Calculated results with some random noise added

m-hafnium oxide, Ca substitutional on Hf next to a Sr substitutional on Hf | approximate DFT-HSE06 (remark: the host may rearrange around Ca_Hf–Sr_Hf(0); the host may rearrange around Ca_Hf(0); the host may rearrange around Sr_Hf(0)) | pair binding energy (energy released on pairing) for Ca(Hf)[0] + Sr(Hf)[0] → (Ca(Hf)-Sr(Hf))[0]: 0.97 eV